Estimates, from a fitted model

For each compound: ML-estimated conduction-band effective mass [m₀]; ML-estimated Young's modulus E [GPa]; ML-estimated formation enthalpy [eV/atom]; ML-estimated Debye temperature Θ_D [K]
Al0.77Ga0.23As: 0.19 106 -0.56 370
Rb3GaAs2: 0.22 21.4 -0.57 150
CuZnSe2 (space group I-42d): 0.16 59 -0.52 240
Zn0.97Cd0.03Se: 0.14 74 -0.85 270
ZnSr2As2 (space group P-3m1): 0.25 71 -1.05 270
Bi1.25Te3Sb0.75: 0.10 49.1 -0.14 160